Machine-learning estimates, not calculations

Within estimated hybrid DFT (HSE06), Sn_O-S_O in rutile SnO2 [P42/mnm, No. 136] (remark: shallow levels aren't counted) is found to have an E_CBM - E(2+/4+) of 1.36 eV.
Fe on Ga's site next to interstitial Co in beta-Ga2O3 [C2/m] was studied in surrogate hybrid DFT (HSE06) (remark: shallow levels aren't counted), where its E_CBM - E(0/+) equals 0.95 eV.
Within estimated hybrid DFT (HSE06), Y_Si-Sn_Ge in zinc-blende Si0.5Ge0.5 [F-43m, No. 216] (an ordered alloy) (remark: shallow levels aren't counted) is found to have an E_CBM - E(0/+) of 0.97 eV.
Within ML-hybrid DFT (HSE06), Ti_W-Ti_W in 2H-WS2 [P63/mmc, No. 194] (remark: shallow levels aren't counted) is found to have an E_CBM - E(2−/−) of 0.95 eV.